Machine-learning estimates, not calculations

α-quartz SiO$_{2}$, defect pair of silicon-site iron and vanadium at an interstitial site by surrogate HSE (remark: shallow levels aren't counted) → (2+/+) thermodynamic transition level above the valence band edge 0.16 eV
zinc-blende CdTe, P atom at an interstitial site with charge -1 by ML-predicted r2SCAN → rate-limiting migration barrier 0.77 eV
HfZrO4 (Pc), complex of substitutional Li on the Hf sublattice and W replacing a Hf atom, an ordered alloy by surrogate HSE06 (remark: shallow levels aren't counted) → (+1/-1) level measured from the valence band maximum 1.27 eV
β-SiC, pair made of carbon-site vanadium and silicon-site phosphorus by estimated HSE06 (remark: shallow levels aren't counted) → (+/2+) level relative to the valence band maximum 1.13 eV
zircon-type HfSiO4, C_O-Ga_Si pair by surrogate HSE06 → fixed-charge binding energy for C_O(-2) + Ga_Si(-1) → C_O–Ga_Si(-3) -0.8 eV
anatase TiO2, complex of one Cl atom in an interstitial position and the Se-on-O substitution at nearest-neighbour separation by ML-HSE06 (remark: shallow levels aren't counted) → depth of the +7/+5 level below the CBM 2.42 eV
rutile SnO2, nearest-neighbour configuration of Si at a site normally held by Sn and substitutional C on the Sn site by surrogate HSE06 → pair binding energy for a Fermi level at mid-gap 0.66 eV
wurtzite AlN (P63mc), O on N's site next to interstitial Li by surrogate HSE06 → energy lowering upon pairing, O_N(-1) + Li_i(+1) → O_N–Li_i(0) 1.38 eV
beta-Ga2O3 (C2/m), single K interstitial adjacent to a single Fe atom replacing Ga by ML-HSE06 → fixed-charge binding energy (q = +1) 0.1 eV
SiGe, ordered as zinc blende (the real alloy is random), nearest-neighbour pair of a vacancy on the Si sublattice and a single Fe atom replacing Si by ML-estimated HSE06 → binding energy of the complex formed via Fe_Si(0) + v_Si(-2) → Fe_Si–v_Si(-2) 0.43 eV
cubic Sc2O3 (Ia-3), interstitial Cl paired with the Ca-on-Sc substitution at nearest-neighbour distance by ML-HSE06 (remark: shallow levels aren't counted) → distance of the +2/+1 level below the conduction band 5.33 eV
bulk 2H-WS2, In on W's site next to interstitial C by surrogate HSE06 → association energy for In_W(-1) + C_i(+2) → In_W–C_i(+1) 1.59 eV
diamond cubic Si (Fd-3m), Bi_Si substitution beside an Ag_Si substitution by estimated HSE06 → defect-pair binding energy for Ag_Si(-1) + Bi_Si(0) → Ag_Si–Bi_Si(-1) 1.21 eV
alpha-Al2O3 (R-3c), nearest-neighbour configuration of Be on the Al sublattice and an extra N atom between lattice sites by surrogate HSE06 (remark: shallow levels aren't counted) → transition level above valence band (+1/0) 2.26 eV
cubic BAs (F-43m), substitutional Cu on the B site adjacent to a single Mg atom replacing B by estimated HSE06 (remark: shallow levels aren't counted) → ε(+1/0) above the valence band maximum 0.01 eV
zinc-blende GaAs (F-43m), copper atom occupying a gallium site beside a C_Ga substitution by surrogate HSE06 (remark: shallow levels aren't counted) → CBM-referenced depth of ε(0/-1) 1.06 eV